# Machine-learning estimates for materials that may not exist (not first-principles results)

tungsten (W) [Im-3m], dilute Y solute by ML-r2SCAN => dissolution energy from the elemental solute 2.49 eV
amorphous Co93Ca7 by ML-r2SCAN (remark: a learned potential made the glass; the modulus is about 15% above a fully relaxed glass's) => Young's modulus of elasticity 125 GPa